- GaB (P1̄, no. 2): ML-r²SCAN C13 31 GPa
- Nd4P3F (P-3): ML-r²SCAN C13 51 GPa